Estimates, from a fitted model

Columns: ML-estimated optical dielectric constant; ML-estimated bandgap [eV]; ML-estimated enthalpy of formation ΔH_f [eV/atom]; ML-estimated total thermal conductivity [W/(m K)]
Ba₃Co₂O₆ 4.68, 1.0, -2.3, 1.66
BeSi₃S₇ 4.46, 4.1, -0.9, 3.59
Ce₂Hf₂O₇ 4.20, 3.1, -3.9, 2.95
YWN₃ 6.9, 2.0, -1.1, 7.4
CsCaPbF5 2.54, 5.6, -3.1, 0.76
Te3Cl5 5.4, 2.1, -0.53, 0.93
Gd₄Te₃O₇ 6.1, 2.0, -2.8, 4.47
ZnH₄I₃N 3.45, 3.8, -0.52, 0.99
Zr₀.₀₅Ti₀.₉₅PbO₃ 5.8, 3.7, -2.5, 2.26
Rb₃VSe₄ 4.27, 1.8, -1.2, 0.73
Li₂Dy₂Al₂S₇ 5.3, 3.2, -1.8, 1.22
Pb₀.₂₇Sn₀.₇₃Se (Fm3̄m, no. 225) 31.0, 0.10, -0.44, 1.62
Ca₆Mg₁₂Ti₂S₂₉ 5.2, 2.1, -1.6, 1.41
BaCu3Ti4O12 6.2, 1.8, -2.6, 2.91
TbTaS₄ 8.5, 1.5, -1.6, 1.62
Dy₃AgI₁₀ 4.45, 3.1, -1.4, 0.377
Sc₂Al₂Os₉P₂₄ 16.8, 0.43, -0.63, 7.3
RbSr4Fe3O9 4.16, 2.3, -2.4, 2.95
NdSeBrO₃ 3.77, 4.4, -2.2, 1.42
Cd0.94Ga0.06As2 11.4, 1.0, -0.09, 2.04
Gd₂WO₆ 4.38, 4.1, -3.2, 2.66
KGaS₂ (C2/c, no. 15) 4.02, 3.7, -1.3, 2.66
YAlSe₃ 5.7, 2.5, -1.6, 1.26
TiBi₆O₁₁ 6.1, 3.0, -1.6, 1.06
AlGa₂N₃ 4.73, 4.1, -1.0, 32.7
NdTaAs₄O₁₄ 3.24, 4.3, -2.1, 2.34
YGeO3 3.62, 4.9, -2.9, 8.1
NaNdBr₄ 3.27, 4.7, -2.1, 0.63
Hf0.9Y0.1O1.9 4.39, 5.8, -3.9, 3.21
Sr₄CaSi₂N₆ 4.67, 3.0, -1.2, 1.89
SrAl₂TeB₂O₉ 2.93, 4.6, -2.7, 2.06
Bi₁.₈Sm₀.₂O₃ 5.9, 3.0, -1.5, 0.95